Surrogate-model predictions

ML-estimated HSE06 predicts that the B_Hf-Sn_Hf pair in polar orthorhombic HfO2 has a binding energy (Fermi level at mid-gap) of 0.36 eV.